Calculated results with some random noise added

We ran approximate HSE06 on the first-neighbour pair formed by Lu on the Hf sublattice and one Li atom in an interstitial position in monoclinic HfO2 (P21/c) (remark: some electrons of Lu_Hf–Li_i(-1) may be the host's own; some electrons of Lu_Hf–Li_i(-2) may be the host's own) and found that its -1/-2 ionization level above the VBM is 5.63 eV. When Au on the Si site paired with an extra, interstitial Mn atom in silicon is calculated with approximate HSE06, the 0/-1 charge-state transition energy above the VBM is 0.85 eV.